Estimates, from a fitted model

# ML-estimated θ_D [K]; ML-estimated enthalpy of formation from the elements [eV/atom]
Ag₂Ga 241 -0.05
CsCO₂F₆ 140 -1.5
Zr3V6PdPt2 318 -0.48
Co₂O 363 -0.69
SnW₂O₈ 311 -2.1
ZnCa₂Sb₂ 255 -0.9
Ir₃Ga₂Ce 310 -0.70
Sb₂Rh₃.₃₂₅Ir₀.₁₇₅S₂ 261 -0.53
NiLu₂Ba₄O₅N₂ 273 -2.5
Lu0.9Sc0.1MnSi (space group Pnma) 346 -0.63
AuCo₄Sc 349 -0.26
CuMoTlHO₅ 251 -1.4
AuI₃ (gold triiodide) 104 -0.06
AlCl₃O₉ 312 -0.54
Cs3SbMo2Br10 129 -1.3